Surrogate-model predictions

We ran ML-predicted r2SCAN+rVV10 on cubic ZrCoBi (110)/rhombohedral RbNdS2 (10-14) and found that its W_sep is 0.88 J/m².

We ran ML-predicted r2SCAN+rVV10 on cubic NbIr3 (111)/orthorhombic GeSe (100) (remark: this method failed a lab check: work of separation) and found that its W_sep is 2.1 J/m².

We ran ML-predicted r2SCAN+rVV10 on I4/mmm SrGa4(112) on Pm-3m NdCd(100) and found that its W_sep is 1.96 J/m².

When orthorhombic HfTe5 (010)/trigonal La2O3 (0001) is calculated with ML-predicted r2SCAN+rVV10 (remark: this method failed a lab check: work of separation), the W_sep is 0.31 J/m².

When cubic Pt (111)/cubic Cs2SnCl6 (110) is calculated with ML-predicted r2SCAN+rVV10 (remark: this method failed a lab check: work of separation), the W_sep is 0.48 J/m².

When cubic PrHg (100)/orthorhombic InPO4 (011) is calculated with ML-predicted r2SCAN+rVV10 (remark: this method failed a lab check: work of separation), the W_sep is 2.89 J/m².

When Fd-3m LaPt2(110) on P4/mbm V3B2(100) is calculated with ML-predicted r2SCAN+rVV10, the W_sep is 3.73 J/m².

When Rh (001) in contact with Pd2Si (0001) (Fe2P structure) is calculated with ML-predicted r2SCAN+rVV10 (remark: this method has passed no lab check, and failed one on pairs that react), the W_sep is 3.73 J/m².

We ran ML-predicted r2SCAN+rVV10 on tetragonal Y2BiO2 (101)/orthorhombic Pt3Ge2 (100) and found that its W_sep is 1.84 J/m².

We ran ML-predicted r2SCAN+rVV10 on P63/mmc Hf3Al3C5(0001) on Fd-3m Fe3O4(111) and found that its W_sep is 2.76 J/m².

We ran ML-predicted r2SCAN+rVV10 on Pm-3m PbTiO3(110) on F-43m SiC(110) and found that its W_sep is 3.13 J/m².

We ran ML-predicted r2SCAN+rVV10 on Fm-3m Pt(111) on Pm-3m HoRh(100) and found that its W_sep is 4.5 J/m².